| Compound | Symmetry | Theory | Remark | Result |
|---|---|---|---|---|
| triclinic LiGa3Al2S2Se6 | P-1 | ML-r2SCAN+rVV10 | - | heat of formation -0.94 eV per atom |
| monoclinic Se20H14F2N2 | P2_1/c | ML-HSE06 | - | estimated band-gap energy 2.08 eV |
| tetragonal BaPtSnGe2 | I4mm | ML-r²SCAN | - | estimated band-gap energy 0.00 eV |
| In0.3125Al0.6875As0.25Sb0.75/Al0.4375Ga0.5625As0.0625Sb0.9375 interface on In0.125Al0.875Sb(001) | - | ML-HSE06 + spin-orbit coupling | this method failed a lab check | VBM of In0.3125Al0.6875As0.25Sb0.75 relative to Al0.4375Ga0.5625As0.0625Sb0.9375 -0.22 eV |